| formula | space group | functional | optical permittivity ε$_{opt}$ |
|---|---|---|---|
| Y$_{2}$Mo$_{16}$PdO$_{47}$ | C2/c, No. 15 | ML-hybrid DFT (HSE06) | 4.6 |